Output of a DFT surrogate for real and hypothetical materials:

At the ML-HSE06+SOC level, the GaAs0.6875Sb0.3125/AlAs heterojunction, coherently strained to (001)-oriented GaAs (remark: this method failed a lab check) shows a valence band offset Ev(GaAs0.6875Sb0.3125) − Ev(AlAs) of 1.1 eV.